At the ML-r2SCAN meta-GGA level, monoclinic bismuth tantalate (BiTaO$_{4}$) (space group P2/c) shows a phonon contribution to the Helmholtz free energy (T = 100 K) of 57.1 meV atom⁻¹.
At the ML-r2SCAN meta-GGA level, tetragonal RaLu$_{4}$As$_{2}$O$_{12}$ (space group I4/m) shows a phonon contribution to the Helmholtz free energy (T = 100 K) of 64.3 meV atom⁻¹.